# Values estimated by a neural network for real and hypothetical materials (not simulated directly)

- CsCl-type HoHg(111) grown on zinc-blende ZnTe(110): ML-r²SCAN+rVV10 interface dipole -1.17 eV
- monoclinic Y$_3$Ti$_2$CrNi$_3$ (space group C2/m, no. 12): ML-r²SCAN lowest plasmon 13.5 eV
- monoclinic LiAsH$_2$Se$_2$ (space group C2/m, no. 12): ML-r²SCAN+D4 magnetic moment 0.000 μB/atom
- Y6Ge2Te3O (space group C2/m): ML-r²SCAN+rVV10 colour CIELAB (L*) 65.1
- amorphous (SiO$_2$)$_{0.693}$(Ta$_2$O$_5$)$_{0.307}$: ML-r²SCAN with HSE06's shift (remark: a learned potential made the glass; this method failed a lab check) refractive index at 633 nm 1.754
- monoclinic Al$_2$NbAsO$_8$ (space group P2, no. 3): ML-r²SCAN+rVV10 density 5.16 g/cm³
- VSnSe2 (space group R-3m): ML-r²SCAN+rVV10 states at the Fermi level 0.421 per eV per atom
- monoclinic Al$_2$InGe (space group P2$_1$/m, no. 11): ML-r²SCAN lowest plasma frequency 5.82 eV